crystal	space group	case	functional	remark	result
R-3c RhF3(01-12) on Fm-3m PbS(100)	-	-	ML-r2SCAN+rVV10 with HSE06 band edges	-	VBO (RhF3 − PbS) -1.75 eV
W2Ir6PaY3(10-14) slab	#166	-	ML-r2SCAN	-	γ_surf 2.18 J/m2
Cs4CNBr3	#39	-	ML-HSE06	-	predicted VBM–CBM gap 5.53 eV
ZrSi2O6	#15	substitutional Cs impurity at the O site (Cs_O), in the growth regime where the defect forms most readily	ML-r2SCAN with HSE06 band edges	further charges may be stable	formation energy for EF in the middle of the band gap 2.12 eV
Mo6AlN9	#193	-	ML-r2SCAN	-	formation enthalpy -0.65 eV/atom
Ag(111) bonded to BN(110) (zinc blende structure)	-	-	ML-r2SCAN+rVV10 with HSE06 band edges	-	Schottky barrier to the conduction band 2.07 eV
MnPdCl6	#12	-	ML-HSE06	-	predicted VBM–CBM gap 1.47 eV
Co2Sn2Si	P-3m1	(01-11) surface	ML-r2SCAN	-	γ_surf 0.88 J/m2
NbLiRb2O4	#13	-	ML-r2SCAN	-	predicted VBM–CBM gap 4.63 eV
amorphous Sn65Zn19P16 oxide	-	-	ML-r2SCAN with HSE06's shift	a learned potential made the glass; this method failed a lab check	predicted Tauc optical gap 2.70 eV
interface of AlP with MgSe, coherently strained to (110)-oriented InP	-	-	ML-HSE06 + SOC	this method failed a lab check	CBO (MgSe − AlP) 0.53 eV
TiTeSe (2L)	-	-	ML-r2SCAN+rVV10	this method failed a lab check	work of adhesion 0.331 J/m2
cubic RbF(100) on top of orthorhombic InGaN2(100) [wurtzite (11-20)]	-	-	ML-r2SCAN+rVV10 with HSE06 band edges	-	VBO (RbF − InGaN2) -4.97 eV
Al3Pt2Y2	#12	-	ML-r2SCAN	-	Drude plasma energy ħΩ_p 3.97 eV
Nb2SnF6(001) slab	#60	from the bulk band edges	ML-r2SCAN	-	ionisation energy 4.50 eV
Fm-3m NbN(100) on Pnma SrHfO3(010)	-	-	ML-r2SCAN+rVV10 with HSE06 band edges	this method failed a lab check	Schottky barrier to the conduction band 1.33 eV
Zr5Si3 on β-Ga2O3(100)	-	-	ML-r2SCAN with HSE06 band edges	this method failed a lab check	Schottky barrier to the conduction band 0.14 eV
CaZn3O4	Pm-3m	-	ML-HSE06	-	predicted VBM–CBM gap 2.43 eV
Y3GaN4	#215	N antisite on the Ga site (N_Ga)	ML-DD-RSH-CAM	further charges may be stable	acceptor ionization energy (0/−) 2.23 eV
CaZrS3 (calcium zirconium sulfide)	#12	(010) surface plane	ML-r2SCAN+rVV10	-	ionisation energy 5.78 eV
amorphous Al0.7Ga0.3O1.5 deposited on InAs	-	-	ML-r2SCAN with hybrid band edges	a learned potential made the glass; this method failed a lab check	CBO (Al0.7Ga0.3O1.5 − InAs) 2.67 eV
MgSc2N3	#38	-	ML-r2SCAN	-	formation enthalpy -1.54 eV/atom
YSc3Al4Zn9O21	P-1	-	ML-r2SCAN	-	average electron effective mass 0.40 m₀
rhombohedral Ga7Te10(01-12) with an orthorhombic Ti9Se2(010) overlayer	-	-	ML-r2SCAN+rVV10 with HSE06 band edges	this method failed a lab check	Schottky barrier to the conduction band 0.71 eV
amorphous La90Sr10 oxide	-	-	ML-r2SCAN+rVV10	a learned potential made the glass	elastic modulus (E) 71 GPa
ScPO4	I41/amd	Mg on Sc's site	ML-r2SCAN with HSE06 band edges	further charges may be stable	acceptor ionization energy (0/−) 1.13 eV
Tl(0001) bonded to ZnF2(110) (rutile structure)	-	-	ML-r2SCAN+rVV10 with HSE06 band edges	-	Schottky barrier to the conduction band 0.62 eV
Sr2SiPtO6	Fm-3m	(110) surface, from the bulk band edges	ML-r2SCAN	-	ionisation energy 6.28 eV
F-43m ZnSe(110) on Pa-3 FeS2(100)	-	-	ML-r2SCAN+rVV10 with HSE06 band edges	-	VBO (ZnSe − FeS2) 0.34 eV
I4/mmm NbPd3(001) on P42/nmc ZrO2(001)	-	-	ML-r2SCAN+rVV10 with HSE06 band edges	this method failed a lab check	Schottky barrier to the conduction band 1.07 eV
Ti3C2H3	#166	one carbon and one titanium atom with their lattice sites swapped, charge: 0	ML-r2SCAN	-	close anti-site pair energy 10.44 eV
Cd3Zn3Be2Mg4Te12	#6	Zn-site vacancy (V_Zn), in the growth regime where the defect forms most readily	ML-r2SCAN+rVV10 with HSE06 band edges	further charges may be stable	formation energy for EF in the middle of the band gap 0.38 eV